Machine-learning estimates

IrLi₄H₅ in I4/m | ML-r2SCAN meta-GGA | negative of the ratio of the real to the imaginary part of the permittivity at 633 nm: 0.4